## GdNbO7Sc2 (P3, No. 143)
ML-r2SCAN meta-GGA results
electronic permittivity by r2SCAN: 4.73